Approximate values from a learned model for known or invented materials.

According to ML-r2SCAN, the (01-18) surface of K3Sn2O8 [R-3m] has an average surface stress (fxx + fyy)/2 (positive in tension) of 0.31 N/m.
According to ML-r2SCAN, the (10-14) surface plane of zinc bismuth gallium oxide (Zn4BiGaO7) [P6_3/mmc] has an average surface stress (fxx + fyy)/2 (positive in tension) of 0.26 N/m.
At the ML-r2SCAN level, the (201) surface plane of magnesium tungsten oxide (MgW4O12) [P-42m] shows an average surface stress (fxx + fyy)/2 (positive in tension) of 0.25 N/m.
According to ML-r²SCAN+rVV10, the (20-1) AsHf2Se6 surface [C2/m] has an average surface stress (fxx + fyy)/2 (positive in tension) of 0.07 N/m.